ML-r²SCAN+rVV10 predicts that Fe(110) on a N-ended tungsten carbide-structured TaN(10−12) substrate (remark: this method failed a lab check) has a work of separation of 3.14 J/m^2.